* Rb2Te2 (space group P63/mmc), (10-10) surface: ML-r2SCAN+rVV10 ionisation energy 3.3 eV